- ScSbTe3 (Pnma), Si at the Sb position: ML-DFT-HSE06 (remark: further charges may be stable) transition level above valence band (0/-1) 0.23 eV
- Nb2WRh (P4/mmm): ML-DFT-r2SCAN formation energy -0.23 eV per atom
- Co4Cd2K2O9 (Cmcm): ML-DFT-r2SCAN electron effective mass 2.76 electron masses
- Ca2Zn2InAgSe6 (I-42m), Zn on Ag's site: ML-r2SCAN with HSE06 band edges (remark: further charges may be stable) transition level above valence band (+1/0) 2.07 eV